The following values are all machine-learning estimates of the named functional's results, rather than calculations or measurements. Some random noise has been added.

The entry for Se on Si's site next to interstitial Sc in diamond cubic Si (Fd-3m) records the ML-HSE06 E_b (energy cost of separating the pair) for neutral defects as about 0.79 eV.
Within the ML-r2SCAN+rVV10 approximation, the relaxed work of separation (impurity left on the energetically preferred surface) for an interface holding Cl at a dose of 6.0e14 cm^-2 between TiN(001) and CaF2(110) (fluorite type) (remark: this method failed a lab check: a work of adhesion's change between two substrates) takes the value 0.85 J m-2.
With exchange and correlation described by ML-r²SCAN, the segregation energy for the Ta interstitial at the junction of Lu0.8Ti0.2O1.6 and Si(001) (remark: an idealized interface; a learned potential made the glass) is 0.26 eV.
What does ML-r²SCAN give for the dopant segregation energy (best interface site relative to the semiconductor interior, negative if the interface is preferred) of an extra B atom between lattice sites at the interface of ReSi (relaxed from COD 4124670) on Si(111) (remark: an idealized interface)? about -3.1 eV.
